Estimates, from a fitted model

ML-estimated elastic constant C33 [GPa]
Mg1 Ti2, 128
Cr0.06Fe0.94F2, 160
Zn(NaO)2, 118
Ba0.99Mn0.01O2H2, 41.3
Ge4 P7 Sr1 Y1, 116
ZnNi0.15P1.85, 144
C7 Mo3 W4, 915